Estimates, from a fitted model

For each compound: ML-estimated longitudinal wave velocity [m/s]; ML-estimated highest phonon frequency [cm⁻¹]; ML-estimated ΔH_f [eV per atom]; ML-estimated volume per atom [Å³ per atom]
TiCoP | 7684, 432, -1.11, 12.35
Ni0.1V0.9 (space group Fm-3m, no. 225) | 6237, 307, -0.09, 13.52
Hf0.15Zr0.85B2 | 9001, 802, -1.07, 10.19
Ti0.96Nb0.04Si2 | 8568, 429, -0.59, 14.09
tellurium(II) oxide | 3339, 530, -0.81, 18.92
Mn1.85Pd2.15 | 4983, 230, -0.38, 14.88
Sr3Y9Lu5O24 | 6075, 681, -3.79, 14.18
Ni5P3 | 6087, 419, -0.53, 11.52